Formula, Space group, Functional, Tensile surface stress τ averaged over in-plane directions [N/m]
MgIr₃Ga₂ (1 0 3), No. 123, ML-DFT-r2SCAN, 3.2
Pr₂Pd₂In (3 0 1), No. 127, ML-DFT-r2SCAN, 0.8
LaInTeS (0 1 1), No. 14, ML-DFT-r2SCAN, 0.3
BaMg₃O₈ (0 0 1), No. 12, ML-r²SCAN+U, 1.3